Rough figures, taken from calculations and perturbed at random

approximate HSE06 predicts that La on Hf's site next to Nb on Hf's site in monoclinic HfO2 (P21/c) has a binding energy E_b (La_Hf⁻¹ + Nb_Hf⁻¹ → (La_Hf-Nb_Hf)⁻², isolated defects minus complex) of -0.05 eV.